Estimated by a model fitted to DFT

When the nearest-neighbour pair of S occupying one Sb site and one Sr atom in place of a host Ga atom in zinc-blende GaSb in F-43m is calculated with ML-predicted HSE06, the charge-conserving binding energy for S_Sb(+1) + Sr_Ga(-1) → S_Sb–Sr_Ga(0) is 1.02 eV.
When P on Hf's site next to interstitial Li in monoclinic HfO2 is calculated with estimated HSE06, the binding energy evaluated at the conduction band's bottom is 1.39 eV.